# ML estimates for possibly hypothetical materials (not simulated directly)

Calculations on Co2 Gd2 Pt1 [Immm] with ML-r²SCAN yield an abs((N_↑ − N_↓)/(N_↑ + N_↓)) at EF of 17.2 %.